Properties predicted by machine learning for possibly hypothetical materials:

We ran ML-DFT (r2SCAN) on Sc4SnIr [No. 15] and found that its mean sound speed is 2.37 km s⁻¹.
We ran ML-r2SCAN+rVV10 on CrGe3S6 [R3] and found that its mean sound speed is 2.75 km s⁻¹.
We ran ML-DFT (r2SCAN) on RbHf3WN6 [No. 139] and found that its mean sound speed is 3.10 km s⁻¹.
When Ca2RbRhO6 [No. 14] is calculated with ML-DFT (r2SCAN), the mean sound speed is 3.05 km s⁻¹.
We ran ML-DFT (r2SCAN) on La4Ni7Sn6 [No. 229] and found that its mean sound speed is 2.37 km s⁻¹.
We ran ML-r2SCAN+rVV10 on MnTeSe2 [P2/m] and found that its mean sound speed is 1.79 km s⁻¹.
When Sm3Zn11 [Immm] is calculated with ML-DFT (r2SCAN), the mean sound speed is 2.55 km s⁻¹.
We ran ML-DFT (r2SCAN) on B2NZn2 [Cmce] and found that its mean sound speed is 4.09 km s⁻¹.
When CoNbO4 [P2/c] is calculated with ML-r2SCAN+U, the mean sound speed is 4.50 km s⁻¹.
When Y3IrIn3Ge2 [P-62m] is calculated with ML-DFT (r2SCAN), the mean sound speed is 3.03 km s⁻¹.
When SrMo2B2 [No. 70] is calculated with ML-DFT (r2SCAN), the mean sound speed is 3.92 km s⁻¹.
We ran ML-DFT (r2SCAN) on Ba2Pd4Ge3As [No. 115] and found that its mean sound speed is 2.10 km s⁻¹.
We ran ML-DFT (r2SCAN) on BaPt2GeBi [No. 164] and found that its mean sound speed is 1.61 km s⁻¹.
When Mn12Zn6Cu3Ni10Pt5 [No. 63] is calculated with ML-DFT (r2SCAN), the mean sound speed is 2.88 km s⁻¹.
We ran ML-DFT (r2SCAN) on UMnNiIr [No. 47] and found that its mean sound speed is 2.33 km s⁻¹.
When La2ReO5 [I4/m] is calculated with ML-DFT (r2SCAN), the mean sound speed is 3.20 km s⁻¹.
When KMg7Si3O12F3 [No. 159] is calculated with ML-DFT (r2SCAN), the mean sound speed is 5.10 km s⁻¹.
When Sr3GeAs [Pm-3m] is calculated with ML-r2SCAN+rVV10, the mean sound speed is 2.48 km s⁻¹.
We ran ML-DFT (r2SCAN) on Ba2MgZn3Sn4 [No. 115] and found that its mean sound speed is 2.43 km s⁻¹.
We ran ML-r2SCAN+rVV10 on La3ZnBi [No. 63] and found that its mean sound speed is 1.98 km s⁻¹.
When FrAlS3 [P21/c] is calculated with ML-r2SCAN+rVV10, the mean sound speed is 1.65 km s⁻¹.
We ran ML-DFT (r2SCAN) on Y2MgZn6Ru [No. 156] and found that its mean sound speed is 2.72 km s⁻¹.
We ran ML-DFT (r2SCAN) on BaMg3Ni [No. 11] and found that its mean sound speed is 2.14 km s⁻¹.
When Sc6ZrSn [No. 123] is calculated with ML-DFT (r2SCAN), the mean sound speed is 3.16 km s⁻¹.